Estimates for ideal, clean interfaces

We ran surrogate r2SCAN+rVV10 on a film of InGaP₂(112) [P-4m2] [zincblende (110)] on BaO₂(001) [I4/mmm] and found that its work per unit area to separate the interface into two free surfaces is 0.45 J m⁻². When Immm K2PtS2(001) on Fm-3m KI(100) is calculated with surrogate r2SCAN+rVV10, the work per unit area to separate the interface into two free surfaces is 0.31 J m⁻². We ran surrogate r2SCAN+rVV10 on a film of InAs(110) [F-43m] on Cu₂CdSiTe₄(110) [I-42m] and found that its work per unit area to separate the interface into two free surfaces is 0.71 J m⁻². We ran surrogate r2SCAN+rVV10 on Pnnm Pd2B(110) on I-42d CuAlSe2(101) (remark: this method failed a lab check: work of separation) and found that its work per unit area to separate the interface into two free surfaces is 1.15 J m⁻². When Pnma Pt2Ge3(100) on Fm-3m Al(110) is calculated with surrogate r2SCAN+rVV10, the work per unit area to separate the interface into two free surfaces is 2.87 J m⁻². When a film of Cu₃Au(100) [Pm-3m] on HfO₂(010) [Pbca] is calculated with surrogate r2SCAN+rVV10 (remark: this method failed a lab check: work of separation), the work per unit area to separate the interface into two free surfaces is 1.62 J m⁻². We ran surrogate r2SCAN+rVV10 on Fm-3m ThSe(100) on Pnnm NiSb2(101) and found that its work per unit area to separate the interface into two free surfaces is 1.45 J m⁻². When a film of NbPd₃(001) [I4/mmm] on Pa(110) [I4/mmm] is calculated with surrogate r2SCAN+rVV10, the work per unit area to separate the interface into two free surfaces is 4.33 J m⁻². When a film of ZrAl₃(001) [I4/mmm] on Ni₃Sn₄(001) [C2/m] is calculated with surrogate r2SCAN+rVV10, the work per unit area to separate the interface into two free surfaces is 2.75 J m⁻². We ran surrogate r2SCAN+rVV10 on a film of W(110) [Im-3m] on HfSiS(001) [P4/nmm] and found that its work per unit area to separate the interface into two free surfaces is 2.1 J m⁻². When a film of Sc₃InN(100) [Pm-3m] on Ba₄As₂O(001) [I4/mmm] is calculated with surrogate r2SCAN+rVV10 (remark: this method failed a lab check: work of separation), the work per unit area to separate the interface into two free surfaces is 1.1 J m⁻². When a film of BaS(100) [Fm-3m] on Sc₂O₃(100) [Ia-3] is calculated with surrogate r2SCAN+rVV10, the work per unit area to separate the interface into two free surfaces is 1.21 J m⁻². When a film of ZrB₁₂(111) [Fm-3m] on La(100) [Fm-3m] is calculated with surrogate r2SCAN+rVV10, the work per unit area to separate the interface into two free surfaces is 4.09 J m⁻². We ran surrogate r2SCAN+rVV10 on a film of Cu₃TaSe₄(100) [P-43m] on ZnGa₂Se₄(100) [I-4] and found that its work per unit area to separate the interface into two free surfaces is 0.37 J m⁻². When a film of PtIn₂(110) [Fm-3m] on Zn(0001) [P6₃/mmc] is calculated with surrogate r2SCAN+rVV10, the work per unit area to separate the interface into two free surfaces is 1.48 J m⁻². We ran surrogate r2SCAN+rVV10 on a film of Nb₂Se(100) [C2/m] on LiOH(001) [P4/nmm] (remark: this method failed a lab check: work of separation) and found that its work per unit area to separate the interface into two free surfaces is 0.44 J m⁻². We ran surrogate r2SCAN+rVV10 on a film of PtGe(001) [Pnma] on Si₃N₄(10-10) [P31c] (remark: this method failed a lab check: work of separation) and found that its work per unit area to separate the interface into two free surfaces is 2.14 J m⁻². We ran surrogate r2SCAN+rVV10 on a film of Ir(110) [Fm-3m] on PaN(100) [Fm-3m] and found that its work per unit area to separate the interface into two free surfaces is 4.54 J m⁻². We ran surrogate r2SCAN+rVV10 on a film of Ta₃I₇(001) [Cmce] on Si₂CN₄(100) [Aea2] and found that its work per unit area to separate the interface into two free surfaces is 0.3 J m⁻². When Pnma Na2S5(110) on P-4m2 AlGaAs2(100) [zincblende (110)] is calculated with surrogate r2SCAN+rVV10, the work per unit area to separate the interface into two free surfaces is 0.66 J m⁻². When a film of MgPd(110) [Pm-3m] on Ni₃P(100) [I-4] is calculated with surrogate r2SCAN+rVV10, the work per unit area to separate the interface into two free surfaces is 2.76 J m⁻². We ran surrogate r2SCAN+rVV10 on V(110) on a rock salt-type KBr(001) substrate (remark: this method failed a lab check: a work of adhesion's change between two substrates) and found that its reversible work per unit area to separate the interface into two free surfaces is 0.49 J m⁻². When a film of K(110) [Im-3m] on LiC(101) [Immm] is calculated with surrogate r2SCAN+rVV10 (remark: this method failed a lab check: work of separation), the work per unit area to separate the interface into two free surfaces is 0.42 J m⁻². We ran surrogate r2SCAN+rVV10 on a film of As(0001) [R-3m] on CuScO₂(10-10) [P6₃/mmc] (remark: this method failed a lab check: work of separation) and found that its work per unit area to separate the interface into two free surfaces is 0.44 J m⁻². When a film of Tc(10-10) [P6₃/mmc] on BeF₂(10-11) [P3₁21] is calculated with surrogate r2SCAN+rVV10 (remark: this method failed a lab check: work of separation), the work per unit area to separate the interface into two free surfaces is 0.79 J m⁻². When a film of TiSi₂(010) [Fddd] on TaNi₃(001) [Pmmn] is calculated with surrogate r2SCAN+rVV10, the work per unit area to separate the interface into two free surfaces is 3.95 J m⁻². We ran surrogate r2SCAN+rVV10 on a film of Mo₅Si₃(100) [I4/mcm] on Nb(100) [Im-3m] and found that its work per unit area to separate the interface into two free surfaces is 4.63 J m⁻². We ran surrogate r2SCAN+rVV10 on a film of HoTl(110) [Pm-3m] on MgSc₂S₄(100) [Fd-3m] (remark: this method failed a lab check: work of separation) and found that its work per unit area to separate the interface into two free surfaces is 1.43 J m⁻². We ran surrogate r2SCAN+rVV10 on a film of Co(0001) [P6₃/mmc] on Ca₂AsI(10-11) [R-3m] (remark: this method failed a lab check: work of separation) and found that its work per unit area to separate the interface into two free surfaces is 1.09 J m⁻². When a film of PdSb₂(100) [Pa-3] on TaC(100) [Fm-3m] is calculated with surrogate r2SCAN+rVV10, the work per unit area to separate the interface into two free surfaces is 1.23 J m⁻². When Rh(001) on a SiO₂(001) (α-cristobalite type) substrate is calculated with surrogate r2SCAN+rVV10 (remark: this method failed a lab check: a work of adhesion's change between two substrates), the reversible work per unit area to separate the interface into two free surfaces is 2.19 J m⁻². When a film of CoSi₂(110) [Fm-3m] on KLaO₂(0001) [R-3m] is calculated with surrogate r2SCAN+rVV10 (remark: this method failed a lab check: work of separation), the work per unit area to separate the interface into two free surfaces is 0.57 J m⁻².